Estimated by a model fitted to DFT

Crystal & Functional & Remark & Work of separation [J/m²] \\
\hline
R-3m BaSiF6(11-20) on Cmce KO(010) & estimated r2SCAN+rVV10 & - & 0.39 \\
Rh(111)/corundum-type In2O3(01−12) interface & estimated r2SCAN+rVV10 & this method failed a lab check: a work of adhesion's change between two substrates & 2.04 \\
C2/m CoGe(100) on Pm-3m ZrRh3(111) & estimated r2SCAN+rVV10 & - & 3.78 \\
film of Pd2B(010) on Fe(100) & estimated r2SCAN+rVV10 & - & 3.78 \\
film of NaH(100) on MgSb2O6(001) & estimated r2SCAN+rVV10 & - & 1.33 \\
film of ZrSi2(010) on TlF(100) & estimated r2SCAN+rVV10 & this method failed a lab check: work of separation & 1.44 \\
film of Hf2Te(001) on LuIr2(100) & estimated r2SCAN+rVV10 & - & 2.4 \\
film of Ti2InN(0001) on Bi2SiO5(100) & estimated r2SCAN+rVV10 & this method failed a lab check: work of separation & 5.1 \\
P42/mnm TaO2(100) on Pm-3m LaPd3(100) & estimated r2SCAN+rVV10 & - & 1.36 \\
film of HfN(100) on TaN(10-10) (P-6m2) & estimated r2SCAN+rVV10 & - & 2.59 \\
Pm-3m Ni3Si(110) on Pnnm Zr2Se(110) & estimated r2SCAN+rVV10 & - & 4.14 \\
Ibam Ti6Ge5(010) on Pm-3m LaMg(100) & estimated r2SCAN+rVV10 & - & 2.42 \\
Pm-3m HoHg(110) on P4/mmm TaRu(101) & estimated r2SCAN+rVV10 & - & 3.12 \\
film of ε-GaSe(0001) on Bi2Ti4O11(20-1) & estimated r2SCAN+rVV10 & - & 0.21 \\
Cmcm HfGe2(001) on Pm-3m PrMg(110) & estimated r2SCAN+rVV10 & - & 2.24 \\
Pm-3m PrMg(111) on P-31m Ta2N(11-2-1) & estimated r2SCAN+rVV10 & - & 2.74 \\
film of Ta2O5(100) on RhF3(01-12) & estimated r2SCAN+rVV10 & - & 1.41 \\
I-42m Cu2CdSiTe4(001) on F-43m ZnS(100) & estimated r2SCAN+rVV10 & - & 0.69 \\
P4/nmm HfSiS(001) on Fm-3m ThGe(100) & estimated r2SCAN+rVV10 & - & 0.74 \\
film of TaC(100) on CdAs2O6(10-10) & estimated r2SCAN+rVV10 & this method failed a lab check: work of separation & 2.71 \\
P6/mmm MgB2(0001) on Fm-3m TiC(100) & estimated r2SCAN+rVV10 & - & 3.77 \\
film of cubic TaN(100) on YbIn(100) & estimated r2SCAN+rVV10 & - & 1.65 \\
film of LaN(100) on cubic CuI(100) & estimated r2SCAN+rVV10 & - & 1 \\
P-6m2 MoC(10-11) on Fm-3m ScS(100) & estimated r2SCAN+rVV10 & - & 2.69 \\
film of NbTe2(20-1) on Si(100) & estimated r2SCAN+rVV10 & this method failed a lab check: work of separation & 0.86 \\
film of IrO2(100) on AgGaSe2(101) & estimated r2SCAN+rVV10 & this method failed a lab check: work of separation & 1.39 \\
film of FePd(001) on SrBi2Ta2O9(100) & estimated r2SCAN+rVV10 & this method failed a lab check: work of separation & 2.77 \\
film of CoGe2(111) on In(101) & estimated r2SCAN+rVV10 & - & 1.54 \\
Pm-3m Cu3Au(100) on P-4m2 Si3Ge(110) [diamond structure (100)] & estimated r2SCAN+rVV10 & this method failed a lab check: work of separation & 2.96 \\
film of Ni3C(01-12) on YAg(111) & estimated r2SCAN+rVV10 & - & 3.91 \\
film of ZrMo2O8(001) on NaTmS2(10-14) & estimated r2SCAN+rVV10 & - & 0.69 \\
film of Nb(110) on TiIr3(110) & estimated r2SCAN+rVV10 & - & 6.09 \\